Surrogate-model predictions

ML-predicted r2SCAN+rVV10 predicts that a monoclinic ZrS3 (001)/α-BaCu2Se2 (001) stack has a work of separation of 0.45 J/m². ML-predicted r2SCAN+rVV10 gives an orthorhombic YF3 (101)/rhombohedral RbErO2 (10-14) stack a work of separation of 0.87 J/m². ML-predicted r2SCAN+rVV10 predicts that a NaCl-type InTe (100)/tetragonal Mo2B (001) stack has a work of separation of 2.45 J/m². ML-predicted r2SCAN+rVV10 predicts that a chalcopyrite CaGeN2 (001)/cubic Mg2Si (111) stack has a work of separation of 1.48 J/m². ML-predicted r2SCAN+rVV10 predicts that an orthorhombic NiSi (011)/wurtzite-stannite Cu2HgSiSe4 (110) stack (remark: this method failed a lab check: work of separation) has a work of separation of 1.06 J/m². ML-predicted r2SCAN+rVV10 gives a hexagonal YCu5 (10-10)/antifluorite Na2O (111) stack (remark: this method failed a lab check: work of separation) a work of separation of 1 J/m². ML-predicted r2SCAN+rVV10 gives a tetragonal MoO2 (100)/monoclinic Bi2O3 (010) stack (remark: this method failed a lab check: work of separation) a work of separation of 0.43 J/m². ML-predicted r2SCAN+rVV10 gives a tetragonal Mo3B2 (100)/monoclinic Li3TaO4 (001) stack (remark: this method failed a lab check: work of separation) a work of separation of 2.02 J/m². ML-predicted r2SCAN+rVV10 gives La(111) on OsO2(101) (rutile structure) (remark: this method has passed no lab check, and failed one on pairs that react) a work of separation of 4.38 J/m². ML-predicted r2SCAN+rVV10 gives a hexagonal LaCu2 (10-10)/B3 AlSb (111)B stack (remark: this method failed a lab check: work of separation) a work of separation of 1.97 J/m². ML-predicted r2SCAN+rVV10 predicts that V2C (110) covered by Au (001) (remark: this method has passed no lab check, and failed one on pairs that react) has a work of separation of 3.45 J/m². ML-predicted r2SCAN+rVV10 predicts that a tetragonal NbAs (001)/monoclinic MoO2 (100) stack has a work of separation of 3.16 J/m². ML-predicted r2SCAN+rVV10 gives P4/mmm CoPt(001) on P4/nmm CaHCl(001) (remark: this method failed a lab check: work of separation) a work of separation of 0.66 J/m². ML-predicted r2SCAN+rVV10 gives a trigonal BaMg2As2 (10-11)/orthorhombic K2SO4 (001) stack a work of separation of 0.43 J/m². ML-predicted r2SCAN+rVV10 predicts that Cu3Au(111) on Sn-ended SrSnO3(010) (orthorhombic perovskite structure) (remark: this method failed a lab check: a work of adhesion's change between two substrates) has a work of separation of 1.46 J/m². ML-predicted r2SCAN+rVV10 predicts that an orthorhombic CuTe (001)/B2 LiTl (100) stack has a work of separation of 1.06 J/m². ML-predicted r2SCAN+rVV10 gives a Cu3Au-type NbIr3 (110)/rhombohedral Sb2Te3 (0001) stack (remark: this method failed a lab check: work of separation) a work of separation of 2.53 J/m². ML-predicted r2SCAN+rVV10 gives HfSi2 (111) covered by Sc (0001) (remark: this method has passed no lab check, and failed one on pairs that react) a work of separation of 3.57 J/m². ML-predicted r2SCAN+rVV10 predicts that a NaCl-type ThP (100)/cubic NiAl (110) stack has a work of separation of 2 J/m². ML-predicted r2SCAN+rVV10 gives Cmcm FeAl6(100) on Cmcm Fe3Al2Si4(010) a work of separation of 2.94 J/m². ML-predicted r2SCAN+rVV10 predicts that Pb(001) on Ca-ended CaTiO3(010) (orthorhombic perovskite structure) (remark: this method failed a lab check: a work of adhesion's change between two substrates) has a work of separation of 0.41 J/m². ML-predicted r2SCAN+rVV10 predicts that a cubic RhSi (111)/hexagonal MoP (10-11) stack has a work of separation of 3.5 J/m². ML-predicted r2SCAN+rVV10 predicts that Pnnm CrB4(001) on P-3m1 SrMg2N2(10-11) (remark: this method failed a lab check: work of separation) has a work of separation of 1.53 J/m². ML-predicted r2SCAN+rVV10 predicts that a chalcopyrite MgGeAs2 (110)/tetragonal CdSnP2 (110) stack has a work of separation of 1.51 J/m². ML-predicted r2SCAN+rVV10 predicts that Pnma NiSi(001) on F-43m ZnSe(110) (remark: this method failed a lab check: work of separation) has a work of separation of 1 J/m². ML-predicted r2SCAN+rVV10 gives a MgCu2-type HfMo2 (110)/CsCl-type PrMg (110) stack a work of separation of 3.03 J/m². ML-predicted r2SCAN+rVV10 predicts that an orthorhombic NiSi (001)/cubic BaS (100) stack (remark: this method failed a lab check: work of separation) has a work of separation of 0.95 J/m². ML-predicted r2SCAN+rVV10 gives a trigonal CaSb2O6 (10-12)/orthorhombic AlGaN2 (100) [wurtzite (11-20)] stack a work of separation of 2.31 J/m². ML-predicted r2SCAN+rVV10 gives a B2 PrCd (100)/tetragonal PaAs2 (001) stack a work of separation of 2.17 J/m². ML-predicted r2SCAN+rVV10 gives a scheelite-type CaWO4 (001)/4H SiC (11-20) stack a work of separation of 2.39 J/m². ML-predicted r2SCAN+rVV10 gives a hexagonal MoP (10-11)/hexagonal HfB2 (0001) stack a work of separation of 5.03 J/m². ML-predicted r2SCAN+rVV10 gives a cubic BaNbO3 (100)/γ-Ni (100) stack a work of separation of 2.9 J/m².